The following values are all machine-learning estimates of the named functional's results, rather than calculations or measurements. Some random noise has been added.

The relaxed adhesion energy (work per area to split the interface, minimized over which surface keeps the impurity) that estimated r2SCAN assigns to NiGe(111) coated with Ag(111), with 1 ML of S at the boundary (remark: not checked against measurements) is 0.4 J m-2.
For TiN(001) in contact with PtSi(011) across an interface containing an amount of H equivalent to 1/4 ML (remark: not checked against measurements), the relaxed work of separation (cost per unit area of detaching the film, with the impurity on the more favourable face) at the estimated r2SCAN level of theory is 0.36 J m-2.
As for the Pd(111)/La₂O₃(0001) stack with 3.7e14 H atoms per square centimetre between the layers (remark: this method failed a lab check: a work of adhesion's change between two substrates), the film-substrate work of separation (including relaxation, with the impurity remaining on the surface where it is more stable) with estimated r2SCAN+rVV10 comes out at about 1.10 J m-2.
Entry for Si-terminated Mo₃Si(110) coated with Pb(001), with 1.3e15 Cl atoms per square centimetre at the boundary (remark: this method has passed no lab check, and failed one on pairs that react): estimated r2SCAN+rVV10 separation energy per unit area (after relaxation, impurity kept on the side that minimizes the energy) = about 1.5 J m-2.
Within the estimated r2SCAN approximation, the relaxed film-substrate work of separation for the Bi(0001)-on-MoN-terminated MoN(112̄0) interface carrying 1.3e15 atoms/cm² of B (remark: not checked against measurements) takes the value about 0.3 J m-2.
Turning to an interface holding O at 11.4 atoms per nm² between Ni(001) and baddeleyite-type HfO₂(001) (remark: not checked against measurements), the estimated r2SCAN work of separation amounts to about 0.24 J m-2.
The estimated r2SCAN functional places the interfacial work of separation for Au(111) on SnO₂(101) with 8.3e14 atoms/cm² of Cl between them (remark: not checked against measurements) at 0.1 J m-2.
For Au(111) deposited over 9.1 atoms of O per square nanometre on Sr-terminated SrVO₃(001) (remark: not checked against measurements), the relaxed work of separation at the estimated r2SCAN level of theory is 1.1 J m-2.
The work of separation (relaxed separated slabs minus the joined interface, per unit area, with the impurity on its preferred side) that estimated r2SCAN+rVV10 assigns to Bi(0001) in contact with MgO(001) across an interface containing O at 3.8 atoms per nm² (remark: this method failed a lab check: a work of adhesion's change between two substrates) is 0.37 J m-2.
In estimated r2SCAN+rVV10, the relaxed interfacial work of separation associated with an overlayer of In(101) on VN(001) with 1.4e15 Si atoms per square centimetre at the buried interface (remark: this method has passed no lab check, and failed one on pairs that react) is 1.1 J m-2.
According to estimated r2SCAN+rVV10, the work of separation for Ta(110) on AlF₃(101̄0) with an amount of B equivalent to 1/4 ML where the two meet (remark: this method failed a lab check: a work of adhesion's change between two substrates) equals 1.0 J m-2.
